Estimates for ideal, clean interfaces

According to estimated r2SCAN+rVV10, rock-salt NaI(100) deposited on cubic Cs2PtCl6(100) has a work of separation W_sep of 0.11 J/m². At the estimated r2SCAN+rVV10 level, orthorhombic Pd7Se4(110) deposited on cubic ScPt(110) shows a work of separation W_sep of 2.62 J/m². At the estimated r2SCAN+rVV10 level, TiSi2(010) (Cmcm) deposited on monoclinic Sb2AsS2(20-1) (remark: this method failed a lab check: work of separation) shows a work of separation W_sep of 1.44 J/m². At the estimated r2SCAN+rVV10 level, the HfO2(111) (baddeleyite structure)–La(001) interface (remark: this method failed a lab check: a work of adhesion's change between two substrates) shows a work of separation W_sep of 1.4 J/m². At the estimated r2SCAN+rVV10 level, cubic TaC(100) deposited on tetragonal MgH2(100) (remark: this method failed a lab check: work of separation) shows a work of separation W_sep of 1.58 J/m². According to estimated r2SCAN+rVV10, cubic BAs(110) deposited on orthorhombic Ag2SeO4(011) has a work of separation W_sep of 1.12 J/m². At the estimated r2SCAN+rVV10 level, trigonal TiSe2(0001) deposited on rhombohedral KHoS2(0001) (remark: this method failed a lab check: work of separation) shows a work of separation W_sep of 0.31 J/m². At the estimated r2SCAN+rVV10 level, orthorhombic BaPd(010) deposited on cubic BP(100) (remark: this method failed a lab check: work of separation) shows a work of separation W_sep of 2.65 J/m². At the estimated r2SCAN+rVV10 level, the IrO2(101) (rutile structure)–Zr(0001) interface (remark: this method has passed no lab check, and failed one on pairs that react) shows a work of separation W_sep of 6.42 J/m². At the estimated r2SCAN+rVV10 level, pyrite-type CuS2(100) deposited on rhombohedral Ba2NF(10-14) (remark: this method failed a lab check: work of separation) shows a work of separation W_sep of 1.38 J/m². At the estimated r2SCAN+rVV10 level, P63/mmc Nb4AlC3(0001) on C2/c ZnSiO3(100) (remark: this method failed a lab check: work of separation) shows a work of separation W_sep of 2.42 J/m². According to estimated r2SCAN+rVV10, P6/mmm YCu5(11-21) on P63/mmc Ru(0001) has a work of separation W_sep of 3.87 J/m². According to estimated r2SCAN+rVV10, cubic TmMg(100) deposited on CrB-type TaB(111) has a work of separation W_sep of 3.4 J/m². At the estimated r2SCAN+rVV10 level, the TiSi-ended Ti5Si3(10−11) (Mn5Si3 structure)–Sr(111) interface (remark: this method has passed no lab check, and failed one on pairs that react) shows a work of separation W_sep of 1.76 J/m². According to estimated r2SCAN+rVV10, cubic HfRu(110) deposited on cubic Rb3AuO(110) (remark: this method failed a lab check: work of separation) has a work of separation W_sep of 1.54 J/m². According to estimated r2SCAN+rVV10, Ba(110) on MoC(10−11) (tungsten carbide structure) (remark: this method has passed no lab check, and failed one on pairs that react) has a work of separation W_sep of 1.75 J/m². According to estimated r2SCAN+rVV10, L12 Ni3Si(100) deposited on tetragonal Sr4As2O(001) (remark: this method failed a lab check: work of separation) has a work of separation W_sep of 1.82 J/m². At the estimated r2SCAN+rVV10 level, Fm-3m GeTe(110) on Fd-3m Lu2Sn2O7(110) shows a work of separation W_sep of 0.66 J/m². According to estimated r2SCAN+rVV10, fcc Au(111) deposited on hexagonal WB2(0001) has a work of separation W_sep of 4.53 J/m². At the estimated r2SCAN+rVV10 level, tetragonal WSi2(101) deposited on hcp Os(10-11) shows a work of separation W_sep of 5.31 J/m². According to estimated r2SCAN+rVV10, hexagonal YB2(10-11) deposited on orthorhombic Sr3GeO(010) (remark: this method failed a lab check: work of separation) has a work of separation W_sep of 1.52 J/m². At the estimated r2SCAN+rVV10 level, rhombohedral PdCoO2(0001) deposited on hexagonal MoC(10-10) shows a work of separation W_sep of 5.35 J/m². At the estimated r2SCAN+rVV10 level, CsCl-type TbZn(111) deposited on tetragonal ZrS(001) shows a work of separation W_sep of 1.78 J/m². At the estimated r2SCAN+rVV10 level, Fm-3m Pt(100) on Pmc21 AlInN2(100) [wurtzite (11-20)] (remark: this method failed a lab check: work of separation) shows a work of separation W_sep of 2.97 J/m².